Estimates, from a fitted model

Columns: ML-estimated highest phonon frequency [cm⁻¹]; ML-estimated shear modulus [gigapascals]
CrWO3 687 113
RbAs7 288 11.5
BaCu0.4Ag1.6As2 201 27.6
YTmS3 335 34.8
Rb2SnCl5.21Br0.79 316 6.8
KNa3AlF7 637 24.2
KFeSb 254 17.0
Mn2Pb3Cl2O6 672 24.0